- CsNaTe (P4/nmm), F on Te's site: ML-r2SCAN+rVV10 with HSE06 band edges (remark: further charges may be stable) transition level ε(+1/0) measured from the VBM 2.2 eV
- PdPtS4 (C2/m, No. 12), point defect Fe_Pt: ML-r2SCAN+rVV10 with HSE06 band edges (remark: further charges may be stable) transition level ε(+1/0) measured from the VBM 0.2 eV
- Cd3ZnSe4 (P-43m), interstitial H: ML-HSE (remark: further charges may be stable) transition level ε(+1/0) measured from the VBM 1.6 eV
- Hg2BeTe3 (Cmc2_1, No. 36), point defect Ga_Be: ML-HSE (remark: further charges may be stable) transition level ε(+1/0) measured from the VBM 1.2 eV
- BaGa4O7 (Pmn21), La on Ba's site: ML-DD-RSH-CAM (remark: further charges may be stable) transition level ε(+1/0) measured from the VBM 6.1 eV
- BiI3 (P-31m, No. 162), point defect Zr_Bi: ML-r2SCAN+rVV10 with HSE06 band edges (remark: further charges may be stable) transition level ε(+1/0) measured from the VBM 2.0 eV
- CdAlSiAs3 (P31), As vacancy: ML-HSE (remark: further charges may be stable) transition level ε(+1/0) measured from the VBM 0.6 eV
- SrCaO2 (Pnma, No. 62), point defect v_O: ML-HSE (remark: further charges may be stable) transition level ε(+1/0) measured from the VBM 3.8 eV
- Cd2BaO3 (Imm2, No. 44), point defect F_O: ML-r2SCAN with HSE06 band edges (remark: further charges may be stable) transition level ε(+1/0) measured from the VBM 1.7 eV
- BaLa2ZnO5 (I4/mcm, No. 140), point defect Te_O: ML-r2SCAN with HSE06 band edges (remark: further charges may be stable) transition level ε(+1/0) measured from the VBM 1.3 eV
- ZnSnO3 (R3c), F on O's site: ML-r2SCAN with HSE06 band edges (remark: further charges may be stable) transition level ε(+1/0) measured from the VBM 3.1 eV
- ReI3 (P2_1/m, No. 11), point defect Te_I: ML-HSE (remark: further charges may be stable) transition level ε(+1/0) measured from the VBM 0.1 eV